# Properties predicted by machine learning

We ran ML-r2SCAN on Sc2Pt2Ge3Si [P2_1, #4] and found that its reflectance (450 nm) is 51.2 %.

When the V-Ru-Au compound V5RuAu2 [P4bm, #100] is calculated with ML-r2SCAN, the reflectance (450 nm) is 59.4 %.

When Fe2SbPd7Pt4 [P2/m, #10] is calculated with ML-r2SCAN, the reflectance (450 nm) is 61.9 %.

We ran ML-r2SCAN on the Zn-Mg-Al compound ZnMg8Al5 [I-4, #82] and found that its reflectance (450 nm) is 85.3 %.

When the Mg-Zr-Pt-Ga compound MgZrPt2Ga2 [P-3m1, #164] is calculated with ML-r2SCAN, the reflectance (450 nm) is 46.3 %.

We ran ML-r2SCAN on the Mg-Rh-Al compound MgRhAl6 [P4/mmm, #123] and found that its reflectance (450 nm) is 66.8 %.

When Sc6AgPt3Au2C3 [Cc, #9] is calculated with ML-r2SCAN, the reflectance (450 nm) is 45.1 %.

When the Rh-Pt compound RhPt2 [Cmcm, #63] is calculated with ML-r2SCAN, the reflectance (450 nm) is 73.2 %.

When the Hf-Ti-Cu-Sn compound Hf9Ti4Cu2Sn6 [P6_3/mcm, #193] is calculated with ML-r2SCAN, the reflectance (450 nm) is 46.2 %.

We ran ML-r2SCAN on the Yb-Au-Sn compound Yb2Au3Sn2 [R-3m, #166] and found that its reflectance (450 nm) is 58.6 %.

We ran ML-r2SCAN on U15Cu4Ni6Sn15Pd5 [R3m, #160] and found that its reflectance (450 nm) is 48.8 %.

When the V-Pd-Pt compound V2Pd5Pt5 [C2/m, #12] is calculated with ML-r2SCAN, the reflectance (450 nm) is 69.0 %.

When Ba2Pd4ZnSn3 [P-6] is calculated with ML-r2SCAN, the reflectance (450 nm) is 40.1 %.

When La6Fe5Ni10B12 (lanthanum iron nickel boride) [P4_2/nmc, #137] is calculated with ML-r2SCAN, the reflectance (450 nm) is 48.0 %.

We ran ML-r2SCAN on Sr2AlGe [Amm2] and found that its reflectance (450 nm) is 42.8 %.

We ran ML-r2SCAN on Pr2InGe2 (praseodymium indium germanide) [P4/mbm, #127] and found that its reflectance (450 nm) is 53.7 %.